{"compound": "Ca2Ti3O8", "space_group": "C2/m", "system": "substitutional vanadium impurity at the Ti site", "method": "an ML model of the study of a defect (r2SCAN+rVV10, against HSE06's band edges)", "remark": "further charges may be stable", "defect formation energy at mid-gap under the most favorable growth conditions [eV]": -0.18}
{"compound": "TiS3", "space_group": "P2_1/m", "system": "substitutional F impurity at the S site", "method": "ML-HSE06", "remark": "further charges may be stable", "donor level (0/+) above E_v [eV]": 0.99}
{"compound": "Ba3Y2O5Te(0 0 1) slab", "space_group": "P4/mmm", "method": "ML-r2SCAN", "ionisation energy [eV]": 5.71}
{"compound": "Ag5In4(10-11) slab", "space_group": "P-3m1", "method": "ML-r2SCAN", "vacuum work function [eV]": 4.20}